Values estimated by a neural network for known or invented materials (not simulated directly)

Task: estimate the ML model of a dielectric-dependent hybrid + SOC result for the interface of K0.5Na0.5Ta0.25Nb0.75O3 with SrSnO3, coherently strained to (001)-oriented LaScO3 (remark: this method failed a lab check).
Answer: conduction band step from the first layer to the second layer 0.56 eV